Approximate values: calculated results with some random noise added.

The entry for As for Si in plane 3 (site 1, with 4 Si as neighbours) at a contact of amorphous Ti0.33Si0.67 on Si, sample 1 records the approximate r2SCAN (VASP, relaxed) E_seg relative to the bulk as -0.61 eV.
We consider Al in a void on the film side of the a-Ti0.50Si0.50/Si interface (wide sample 3, site 1, coordinated by 2 Ti and 6 Si), for which the approximate r2SCAN (VASP, relaxed) E_seg relative to the bulk is -0.37 eV.
The approximate r2SCAN (VASP, relaxed) functional places the E_seg relative to the bulk for In substituting for Si in plane 5 (site 3, 4 Si neighbors) at the a-Ti0.50Si0.50/Si interface, sample 8 at 0.0 eV.
The approximate r2SCAN (Ansatz, on VASP's structure) prediction for the E_seg relative to the bulk of As for Si in plane 1 (site 1, with 3 Ge and 1 Si as neighbours) at a contact of amorphous Ti0.50(Si,Ge)0.50 on Si0.5Ge0.5, sample 15 is -0.72 eV.
Here the E_seg relative to the bulk for B for Si in plane 2 (site 1, with 4 Si as neighbours) at a contact of amorphous Ti0.50Si0.50 on Si, sample 14 is given by approximate r2SCAN (VASP, unrelaxed) as -0.50 eV.
System: In for Ge in the film (site 17, with 5 Ti, 1 Ge and 3 Si as neighbours) at a contact of amorphous Ti0.50(Si,Ge)0.50 on Si0.5Ge0.5, wide sample 3; functional: approximate r2SCAN (VASP, unrelaxed); E_seg relative to the bulk: 0.1 eV.
The table lists the approximate HSE06 (VASP, unrelaxed) E_seg relative to the bulk for an amorphous Ti0.33(Si,Ge)0.67 contact on Si0.5Ge0.5 (sample 4) with the Ge atom at site 4 of layer 3 (coordinated to 1 Ti, 1 Ge and 3 Si) replaced by Al as -0.6 eV.
Approximate HSE06 (VASP, unrelaxed, k points: 4) E_seg relative to the bulk for substitutional Se on Ge site 3 of plane 4, with 1 Ge and 3 Si nearest neighbors, in sample 4 of an amorphous Ti0.33(Si,Ge)0.67 contact to Si0.5Ge0.5: about -0.78 eV.
This section concerns Sb for Si in plane 1 (site 4, with 2 Ti and 2 Si as neighbours) at a contact of amorphous Ti0.50Si0.50 on Si, sample 8, whose E_seg relative to the bulk in approximate r2SCAN (VASP, relaxed, spin orbit: False) is -1.6 eV.
We consider an amorphous Ti0.33(Si,Ge)0.67 contact on Si0.5Ge0.5 (sample 4) with the Ge atom at site 4 of layer 2 (coordinated to 1 Ti, 3 Ge and 1 Si) replaced by Ga, for which the approximate r2SCAN (VASP, relaxed) E_seg relative to the bulk is about -0.82 eV.
According to approximate r2SCAN (Ansatz, on VASP's structure), the E_seg relative to the bulk for Ga_Si in the film at the a-Ti0.50Si0.50/Si interface (sample 15, site 7, neighbors: 7 Ti, 1 Si) equals about -0.73 eV.
